# Values estimated by a neural network for possibly hypothetical materials (not simulated directly)

With ML-r2SCAN, we obtain for a (111) slab of Po7TiO16 (space group P-1, no. 2) an ionization energy of 5.87 eV.
With ML-r2SCAN+rVV10, we obtain for a (011) slab of SrSi3H5BrO5 (space group Pnma, no. 62) (from the bulk band edges) an ionization energy of 7.12 eV.